Rough figures, taken from calculations and perturbed at random.

The table lists the approximate r²SCAN+rVV10 with HSE06 band edges valence band offset Ev(MoSTe) − Ev(PtS2) for a vertical PtS2/MoSTe heterostructure of monolayers (remark: this method failed a lab check: barrier for holes) as 1.5 eV.
Using approximate HSE06, we find that the valence band offset Ev(Al0.25Ga0.75As) − Ev(GaAs) for the interface of Al0.25Ga0.75As on GaAs(001) is about -0.1 eV.
For a system consisting of a complex of a substitutional F impurity at the O site and a substitutional Ti impurity at the Hf site (FO–TiHf) in HfZrO4 (Pc, compositionally ordered alloy), the approximate HSE06 complex binding energy (energy released on pairing) for Fermi energy at the conduction band edge is -0.16 eV.
For orthorhombic AlGaN2 (010) [wurtzite (10-10)]/tetragonal Ba4As2O (001), approximate r²SCAN+rVV10 with HSE06 band edges gives the valence band offset Ev(AlGaN2) − Ev(Ba4As2O) as -1.79 eV.
The predicted migration barrier along [1 2 -1] for Ge interstitial migration in rhombohedral LaAlO3 (R-3c, q = +4), using approximate r²SCAN, is 1.60 eV.
Q: What is the approximate r²SCAN energy of vacancy formation for diffusion of the Ta(Au)-V(Au) complex in fcc Au (Fm-3m)? A: 0.9 eV.
Result for the Si0.5Ge0.5/Si(001) heterostructure with an interfacial Ge or Si atom replaced by Bi (0.84×10¹⁴ cm⁻²) (remark: the alloy is an ordered stand-in), approximate r²SCAN level, E(solute at interface) − E(solute in bulk Si0.5Ge0.5): -0.03 eV.
Note on B on Si's site next to B on Si's site in Si2N2O (Cmc21) (remark: the host may rearrange around B_Si–B_Si(+1)): complex binding energy (energy released on pairing) for B(Si)[0] + B(Si)[+] -> (B(Si)–B(Si))[+] with approximate PBE0 is about 2.13 eV.
For a complex of a substitutional Mg impurity at the Hf site and a substitutional Sr impurity at the Hf site (MgHf–SrHf) in m-HfO2 (remark: Mg_Hf–Sr_Hf(-4) may not be converged), the approximate HSE06 metastable E_CBM - E(3−/4−) is about 3.31 eV.
The predicted complex binding energy (energy released on pairing) for neutral defects for a complex of a substitutional N impurity at the O site and a substitutional Y impurity at the La site (NO–YLa) in A-type La2O3, using approximate HSE06, is 0.47 eV.
The entry for a complex of a substitutional C impurity at the O site and a substitutional Lu impurity at the Hf site (CO–LuHf) in monoclinic HfO2 records the approximate r²SCAN metastable E(2−/3−) - E_VBM as 2.7 eV.
Within the approximate HSE06 approximation, the 3D migration barrier for Zn interstitial migration in bixbyite Sc2O3 (Ia-3, q = +2) takes the value about 0.3 eV.
